{"compound": "K2Na4Li3Al2GaP6", "space_group": "P21", "system": "(100) surface, from the bulk band edges", "method": "ML-r2SCAN+rVV10", "valence band maximum below the vacuum level [eV]": 2.58}
{"compound": "Ba3CrTi2O9", "space_group": "Pm", "system": "(121) surface, from the bulk band edges", "method": "ML-r2SCAN meta-GGA", "valence band maximum below the vacuum level [eV]": 5.16}
{"compound": "cubic lutetium oxide(111) surface", "system": "from the bulk band edges", "method": "ML-HSE06 hybrid DFT", "valence band maximum below the vacuum level [eV]": 6.95}
{"compound": "monoclinic CoAsP(102) surface", "space_group": "P21/c, monoclinic", "system": "from the bulk band edges", "method": "ML-HSE06 hybrid DFT", "valence band maximum below the vacuum level [eV]": 5.40}
{"compound": "orthorhombic RhCdHoO4(121) surface", "space_group": "Imma, orthorhombic", "system": "from the bulk band edges", "method": "ML-HSE06 hybrid DFT", "remark": "4f levels left out", "valence band maximum below the vacuum level [eV]": 5.39}
{"compound": "tetragonal VRb2F5(221) surface", "space_group": "P4/mmm, tetragonal", "system": "from the bulk band edges", "method": "ML-r2SCAN+U", "valence band maximum below the vacuum level [eV]": 4.77}
{"compound": "monoclinic C4H5CdN3O6(010) surface", "space_group": "P21/c, monoclinic", "system": "from the bulk band edges", "method": "ML-HSE06 hybrid DFT", "valence band maximum below the vacuum level [eV]": 8.00}
{"compound": "orthorhombic dicalcium silicate(211) surface", "space_group": "Pnma, orthorhombic", "system": "from the bulk band edges", "method": "ML-HSE06 hybrid DFT", "valence band maximum below the vacuum level [eV]": 6.61}
{"compound": "tetragonal NbTaCu6S8(201) surface", "space_group": "P-4m2, tetragonal", "system": "from the bulk band edges", "method": "ML-r2SCAN+rVV10", "valence band maximum below the vacuum level [eV]": 5.12}
{"compound": "triclinic C8H7BaNO5(100) surface", "space_group": "P-1, triclinic", "system": "from the bulk band edges", "method": "ML-r2SCAN+rVV10", "valence band maximum below the vacuum level [eV]": 5.87}
{"compound": "tetragonal FeB2O4(114) surface", "space_group": "I-42d, tetragonal", "system": "from the bulk band edges", "method": "ML-HSE06 hybrid DFT", "valence band maximum below the vacuum level [eV]": 6.53}
{"compound": "AgSnO(VO4)", "space_group": "C2/c", "system": "(13-1) surface, from the bulk band edges", "method": "ML-r2SCAN meta-GGA", "valence band maximum below the vacuum level [eV]": 6.86}